Machine-learning estimates, not calculations

YNi<sub>2</sub> (110) [Fd-3m]/Pt<sub>2</sub>Si (112) [I4/mmm] was studied in ML-predicted r2SCAN+rVV10, where its work of separation equals 3.8 J/m².
Within ML-predicted r2SCAN+rVV10, Rh<sub>2</sub>P (110) [Fm-3m]/YSi (010) [Cmcm] is found to have a work of separation of 3 J/m².
P63/mmc PtSb(10-11) on I-42d AgInS2(110) was studied in ML-predicted r2SCAN+rVV10 (remark: this method failed a lab check: work of separation), where its work of separation equals 1.1 J/m².
Within ML-predicted r2SCAN+rVV10, MgB<sub>2</sub> (0001) [P6/mmm]/Fe<sub>4</sub>N (111) [Pm-3m] is found to have a work of separation of 5.9 J/m².
Pm-3m LaMg(100) on Pm-3m VRh3(100) was studied in ML-predicted r2SCAN+rVV10, where its work of separation equals 3.7 J/m².
Pm-3m BaSnO3(100) on R-3m CuAlO2(01-12) was studied in ML-predicted r2SCAN+rVV10, where its work of separation equals 1.9 J/m².
Within ML-predicted r2SCAN+rVV10, Mo<sub>5</sub>Ge<sub>3</sub> (101) [I4/mcm]/VRh<sub>3</sub> (110) [Pm-3m] is found to have a work of separation of 4.2 J/m².
Within ML-predicted r2SCAN+rVV10, LaZn (100) [Pm-3m]/V<sub>2</sub>C (110) [Pbcn] is found to have a work of separation of 3.6 J/m².
Within ML-predicted r2SCAN+rVV10, Sn (110) [I4<sub>1</sub>/amd]/HoHg (110) [Pm-3m] is found to have a work of separation of 1.8 J/m².
Al (111) [Fm-3m]/RuAl (100) [Pm-3m] was studied in ML-predicted r2SCAN+rVV10, where its work of separation equals 6.3 J/m².
Within ML-predicted r2SCAN+rVV10, Mg-terminated aluminium diboride-type MgB<sub>2</sub> (0001) with a Sc (0001) overlayer (remark: this method has passed no lab check, and failed one on pairs that react) is found to have a work of separation of 2.1 J/m².
Cu<sub>3</sub>TaS<sub>4</sub> (100) [P-43m]/Rb<sub>2</sub>S<sub>3</sub> (010) [Cmc2<sub>1</sub>] was studied in ML-predicted r2SCAN+rVV10, where its work of separation equals 0.9 J/m².